Li2CdGeS4 (Pc), H interstitial by ML-r²SCAN with HSE06 band edges (remark: further charges may be stable) -> E(+/0) - E_VBM 2.40 eV
Ga4AsP3 (Amm2), interstitial H by ML-DD-RSH-CAM (remark: further charges may be stable) -> E(+/0) - E_VBM 1.16 eV
RbSn2(VO4)3 (R-3), F substitutional on O by ML-DFT-HSE06 (remark: further charges may be stable) -> E(+/0) - E_VBM 2.99 eV
TiCoSb (F-43m), Te on Sb's site by ML-r²SCAN with HSE06 band edges (remark: further charges may be stable) -> E(+/0) - E_VBM 1.43 eV
WS2 (tungsten disulphide) (P6_3/mmc), H interstitial by ML-DFT-HSE06 (remark: further charges may be stable) -> E(+/0) - E_VBM 1.10 eV
Na6LaSb3 (R-3m), vacancy on the La sublattice by ML-r²SCAN+rVV10 with HSE06 band edges (remark: further charges may be stable) -> E(+/0) - E_VBM 0.17 eV
Cu2CdGeTe2Se2 (Fmm2), Ni substitutional on Cu by ML-r²SCAN+rVV10 with HSE06 band edges (remark: further charges may be stable) -> E(+/0) - E_VBM 0.30 eV
MgHg2CdSe4 (I-42m), F substitutional on Se by ML-DFT-HSE06 (remark: further charges may be stable) -> E(+/0) - E_VBM 1.14 eV
CuHg2AlSe4 (I-4), Tb substitutional on Hg by ML-DD-RSH-CAM (remark: further charges may be stable; 4f levels left out) -> E(+/0) - E_VBM 1.23 eV
AgBTe2 (Pna2_1), interstitial Ag by ML-DFT-HSE06 (remark: further charges may be stable) -> E(+/0) - E_VBM 1.36 eV
AgMgGaSe3 (Cm), Si on Mg's site by ML-r²SCAN+rVV10 with HSE06 band edges (remark: further charges may be stable) -> E(+/0) - E_VBM 0.95 eV
TlGe3SbTe5 (R3m), vacancy on the Ge sublattice by ML-r²SCAN+rVV10 with HSE06 band edges (remark: further charges may be stable) -> E(+/0) - E_VBM 0.01 eV
BaGa12O19 (barium hexagallate) (P6_3mc), interstitial O by ML-DD-RSH-CAM (remark: further charges may be stable) -> E(+/0) - E_VBM 2.33 eV
LiCoSi2O6 (C2/c), Li vacancy by ML-DD-RSH-CAM (remark: further charges may be stable) -> E(+/0) - E_VBM 1.11 eV
YP5O14 (C2/c), F on O's site by ML-DD-RSH-CAM (remark: further charges may be stable) -> E(+/0) - E_VBM 6.60 eV
CaMg2N2 (calcium magnesium nitride) (P-3m1), vacancy on the N sublattice by ML-DD-RSH-CAM (remark: further charges may be stable) -> E(+/0) - E_VBM 3.67 eV